# A fitted model's guesses for known or invented materials (not calculations)

Calculations on BeH₆N₂S₄ (P-1) with ML-r2SCAN+rVV10 yield a κL,min of 0.94 W/mK.
With ML-r2SCAN, we obtain for Ga₃Ni₇Zn₂ (Fmmm) (remark: probably metallic, and in good metals electrons carry most of the heat) a κL,min of 1.19 W/mK.
With ML-r2SCAN+rVV10, we obtain for Sn16Bi3Sb21Te8 (P-6m2) (remark: probably metallic, and in good metals electrons carry most of the heat) a κL,min of 0.379 W/mK.
With ML-r2SCAN, we obtain for CaHg4In2Ga (P-3m1) (remark: probably metallic, and in good metals electrons carry most of the heat) a κL,min of 0.282 W/mK.